Surrogate-model predictions

compound & method & remark & work per unit area to separate the interface into two free surfaces [J/m²] \\
\hline
NbRu (101) [P4/mmm] on TaAs₂ (101̄) [C2/m] & ML-estimated r²SCAN+rVV10 & - & 2.6 \\
ThIr₅ (0001) [P6/mmm] on Cu₃Al (100) [Pmmn] & ML-estimated r²SCAN+rVV10 & - & 4.6 \\
ScAuSn (110) [F4̄3m] on OsSb₂ (110) [Pnnm] & ML-estimated r²SCAN+rVV10 & - & 1.8 \\
TbZn (110) [Pm3̄m] on Mo (110) [Im3̄m] & ML-estimated r²SCAN+rVV10 & - & 3.5 \\
Na (100) [Im3̄m] on AgLaOS (102) [P4/nmm] & ML-estimated r²SCAN+rVV10 & this method failed a lab check: work of separation & 0.8 \\
Immm Na2PtO2(011) on Cc Cu2SiS3(010) & ML-estimated r²SCAN+rVV10 & - & 0.6 \\
LaRh (001) [Cmcm] on Pd₄S (100) [P4̄2₁c] & ML-estimated r²SCAN+rVV10 & - & 3.2 \\
TiRe (110) [Pm3̄m] on BiI₃ (011̄2) [R3̄] & ML-estimated r²SCAN+rVV10 & this method failed a lab check: work of separation & 2.1 \\